Estimates, from a fitted model

Columns: ML-estimated lattice parameter c [Å]; ML-estimated total thermal conductivity [W/mK]; ML-estimated atomic volume [Å³]; ML-estimated Debye temperature θ_D [K]
SrEuGaO4 (R-3m) | 12.57 3.9 13.61 400
BaYb2MnS5 (I4/mcm) | 12.05 1.1 22.8 250
BiFeOSb (P4/nmm) | 10.77 4.9 21.0 180
As0.95N0.05 (R-3m) | 15.42 5.1 21.6 270
Cr2Al0.4P0.6C (P63/mmc) | 14.73 9 10.71 610
BiH4Mn(SeO4)2 (P321) | 9.34 1.1 12.24 290
Eu3Bi2Se4F4 (I4/mmm) | 15.75 2.2 21.9 210
Rb3Nd14Te6O36 (R-3c) | 15.05 1.2 15.66 330
LuFeBi5 (P4/mmm) | 8.25 6.6 27.4 140
Mn2SmTaO6 (R3c) | 13.56 2.0 12.31 420
Zr2Ni1.7Co0.3Sn (P42/mnm) | 4.864 12 17.01 360
La5Ge3F (P63/mcm) | 8.35 1.0 26.6 240
PdTe0.39Bi0.61 (P63/mmc) | 8.16 16 21.4 160
PbW2O6 (R-3m) | 8.64 13 13.23 310
Ir0.7Sn0.3O2 (P42/mnm) | 4.871 34 11.05 460
HfNi8.1Ga3.9 (I4/mmm) | 9.18 10 12.41 350
NdSbRh (P-62m) | 5.30 6.6 22.0 240
Fe3Mg2As (P63/mmc) | 6.05 6.4 14.64 390
CeAl2Rh2 (I4/mmm) | 10.36 19 18.20 260
Rb0.8Fe1.6Se0.8O0.2S (I4/m) | 10.11 1.5 23.0 220
Rh0.4Fe0.6CoP (P-62m) | 3.523 3.7 11.58 400
DyMnPS (P4/nmm) | 8.93 3.6 19.95 280
Ca3Cu2 (P4/mbm) | 10.29 40 27.8 240
CaAl2In2 (I4/mmm) | 11.89 30 23.8 260
RbGaH8N4 (P4/n) | 6.65 2.0 10.71 340
Lu3Ag2 (P4/mbm) | 6.39 13 24.4 170
DyOs3Si2 (P6/mmm) | 4.189 11 15.75 340
Sr5V0.75As2.25O12F (P63/m) | 7.38 1.7 15.07 390
Li4Bi3I13O36 (R3c) | 11.70 0.9 15.19 230
BiOBr0.83I0.17 (P4/nmm) | 9.09 0.9 21.6 160
ZnMg(SeCN)4 (I-4) | 6.95 2.2 21.3 190
Zr6CoSi2 (P-62m) | 3.319 13 19.31 360